Estimated by a model fitted to DFT

Calculations on a single N atom replacing S in the first coordination shell of Al substituting for Mo in molybdenite (MoS2) (P63/mmc) with estimated HSE06 yield a fixed-charge binding energy (q = -1) of 0.28 eV.
Calculations on the 1NN complex of one As atom in place of a host O atom with the Fe_Al substitutional defect in α-Al2O3 with ML-predicted HSE06 yield a E_B (neutral) of 1.25 eV.
Calculations on Y on Si's site next to interstitial Cu in alpha-quartz SiO2 with ML-HSE06 yield a binding energy (positive if they attract) (Fermi level at the valence band's top) of 0.31 eV.
With surrogate HSE06, we obtain for a Hf atom occupying a B site paired with a N atom occupying an As site in zinc-blende BAs a neutral complex dissociation energy of 1.89 eV.
With estimated HSE06, we obtain for Cu substituting for Ce paired with La at a Ce site in ceria (CeO2) (Fm-3m) an energy released by the reaction Cu_Ce(+1) + La_Ce(-1) → Cu_Ce–La_Ce(0) of 0.98 eV.
With ML-estimated HSE06, we obtain for substitutional Si on the B sublattice beside Sb replacing a B atom in cubic BN a fixed-charge binding energy for Sb_B(0) + Si_B(0) → Sb_B–Si_B(0) of 1.14 eV.
With surrogate HSE06, we obtain for the Nb_Hf-O_i complex in HfO2 (Pca21) a binding energy of the -3 complex of 0.09 eV.
Calculations on the Fe-on-Zr substitution directly beside F at an interstitial site in baddeleyite (ZrO2) with ML-predicted HSE06 yield a binding energy (attraction positive) for Fe_Zr(-1) + F_i(0) → Fe_Zr–F_i(-1) of 0.51 eV.
Calculations on the first-neighbour pair formed by one B atom in place of a host Si atom and Al occupying one Si site in HfSiO4 (I41/amd) with surrogate HSE06 yield an energy lowering upon pairing, Al_Si(-1) + B_Si(+1) → Al_Si–B_Si(0) of 1.09 eV.
With surrogate HSE06, we obtain for the Cd_Zn-V_Zn complex in wurtzite ZnO an equilibrium binding energy at the valence band's top of 0.28 eV.
With ML-estimated HSE06, we obtain for La on Hf's site next to Sc on Hf's site in HfZrO4 (Pc) (an ordered alloy) a complex binding energy, La_Hf(-1) + Sc_Hf(-1) → La_Hf–Sc_Hf(-2) of -0.12 eV.
With ML-HSE06, we obtain for Sb substituting for Ga paired with As substituting for O at nearest-neighbour distance in beta-Ga2O3 a binding energy of the +1 complex of 1.48 eV.
Calculations on Al on Zn's site next to interstitial vanadium (V, which isn't a vacancy) in InGaZnO4 (P2/m) (an ordered alloy) with surrogate HSE yield a binding energy (positive if they attract) (Fermi level at the conduction band's bottom) of 0.09 eV.
With ML-predicted HSE06, we obtain for Al replacing a Si atom paired with a Mn atom at an interstitial site in zircon, ZrSiO4 a binding energy (positive if they attract) (between neutral defects) of 4.49 eV.
With ML-estimated HSE06, we obtain for a complex of a Bi atom occupying a Ge site and Cl at a Ge site in diamond-cubic Ge (Fd-3m) a neutral complex dissociation energy of 1.43 eV.
Calculations on interstitial Mn next to a N_i interstitial in silicon with ML-predicted HSE06 yield a binding energy (positive if they attract) (Fermi level at the conduction band's bottom) of 2.19 eV.